In LiSb2, ML-estimated formation energy is -0.30 eV atom⁻¹.